V₃S (100) grown on SrGa₄O₇ (100) by ML-r2SCAN+rVV10 (remark: this method failed a lab check) -> work of separation W_sep 2.84 J/m²